# Predictions of a model fitted to DFT (not simulated directly)

ML-DFT (r2SCAN) run on LuV2Zn4 [I4/mmm] finished: estimated band gap = 0.0 eV